Learned estimates of DFT results for materials that may not exist (not first-principles results).

ML-r²SCAN+rVV10 with HSE06 band edges run on monoclinic Te2O5(001) grown on orthorhombic LaYO3(001) finished: valence-band offset (Te2O5 minus LaYO3) = -0.58 eV
ML-r²SCAN+rVV10 with HSE06 band edges run on trigonal Mg3Nb6O11(11-20) grown on orthorhombic Ca2Si(100) finished: valence-band offset (Mg3Nb6O11 minus Ca2Si) = -0.55 eV
ML-r²SCAN+rVV10 with HSE06 band edges run on tetragonal Ba2ZrO4(001) grown on cubic GaP(110) finished: valence-band offset (Ba2ZrO4 minus GaP) = -1.34 eV
ML-r²SCAN+rVV10 with HSE06 band edges run on I4/mmm Cs2HgO2(001) on P-31m SrSb2O6(11-20) finished: valence-band offset (Cs2HgO2 minus SrSb2O6) = 3.29 eV
ML-r²SCAN+rVV10 with HSE06 band edges run on F-43m ZnTe(100) on P41212 TeO2(110) finished: valence-band offset (ZnTe minus TeO2) = 2.03 eV
ML-r²SCAN+rVV10 with HSE06 band edges run on rhombohedral AlF3(10-14) grown on orthorhombic LaFeO3(100) finished: valence-band offset (AlF3 minus LaFeO3) = -3.83 eV
ML-r²SCAN+rVV10 with HSE06 band edges run on F-43m TaRuSb(110) on I-42d CuAlTe2(103) finished: valence-band offset (TaRuSb minus CuAlTe2) = 0.18 eV
ML-r²SCAN+rVV10 with HSE06 band edges run on trigonal MgI2(0001) grown on monoclinic Nb2O5(100) finished: valence-band offset (MgI2 minus Nb2O5) = 1.98 eV
ML-r²SCAN+rVV10 with HSE06 band edges run on SiC(110) (F-43m) grown on half-Heusler ScPtBi(110) finished: valence-band offset (SiC minus ScPtBi) = -1.83 eV
ML-r²SCAN+rVV10 with HSE06 band edges run on rock-salt MgO(100) grown on orthorhombic Ca3AsN(100) finished: valence-band offset (MgO minus Ca3AsN) = -4.05 eV
ML-r²SCAN+rVV10 with HSE06 band edges run on rhombohedral BaSnF6(11-20) grown on half-Heusler LiAlSi(110), coincidence cell 2 finished: valence-band offset (BaSnF6 minus LiAlSi) = -6.97 eV
ML-r²SCAN+rVV10 with HSE06 band edges run on TiO2(112) (I41/amd) grown on Ruddlesden-Popper Ca3Ti2O7(100) finished: valence-band offset (TiO2 minus Ca3Ti2O7) = -0.10 eV
ML-r²SCAN+rVV10 with HSE06 band edges run on perovskite GdScO3(110) grown on foordite SnNb2O6(100) (remark: 4f levels left out) finished: valence-band offset (GdScO3 minus SnNb2O6) = -1.49 eV
ML-r²SCAN+rVV10 with HSE06 band edges run on tetragonal ZrO2(101) grown on orthorhombic Bi2SiO5(100) finished: valence-band offset (ZrO2 minus Bi2SiO5) = -0.44 eV
ML-r²SCAN+rVV10 with HSE06 band edges run on rhombohedral NaLuS2(0001) grown on cubic HfO2(111) finished: valence-band offset (NaLuS2 minus HfO2) = 4.19 eV
ML-r²SCAN+rVV10 with HSE06 band edges run on tetragonal InGaSb2(112) [zincblende (110)] grown on orthorhombic Bi2S3(100) finished: valence-band offset (InGaSb2 minus Bi2S3) = 1.80 eV
ML-r²SCAN+rVV10 with HSE06 band edges run on cubic C(110) grown on tetragonal AgInSe2(101) finished: valence-band offset (C minus AgInSe2) = -0.89 eV
ML-r²SCAN+rVV10 with HSE06 band edges run on hexagonal MoS2(0001) grown on olivine-type Ca2GeO4(100) finished: valence-band offset (MoS2 minus Ca2GeO4) = 0.27 eV
ML-r²SCAN+rVV10 with HSE06 band edges run on cubic NaCl(100) grown on rhombohedral B(10-11) finished: valence-band offset (NaCl minus B) = -4.12 eV
ML-r²SCAN+rVV10 with HSE06 band edges run on tetragonal ZnSiAs2(101) grown on cubic GaN(110) finished: valence-band offset (ZnSiAs2 minus GaN) = 1.58 eV
ML-r²SCAN+rVV10 with HSE06 band edges run on cubic SrF2(111) grown on rhombohedral Bi2Te3(0001) finished: valence-band offset (SrF2 minus Bi2Te3) = -4.10 eV
ML-r²SCAN+rVV10 with HSE06 band edges run on rhombohedral ZnGeO3(0001) grown on orthorhombic BeSiN2(010) finished: valence-band offset (ZnGeO3 minus BeSiN2) = -1.42 eV
ML-r²SCAN+rVV10 with HSE06 band edges run on monoclinic AlNbO4(001) grown on orthorhombic GeSe(001) finished: valence-band offset (AlNbO4 minus GeSe) = -3.49 eV
ML-r²SCAN+rVV10 with HSE06 band edges run on paraelectric BaAl2O4(0001) grown on hexagonal AlN(11-20) finished: valence-band offset (BaAl2O4 minus AlN) = -1.31 eV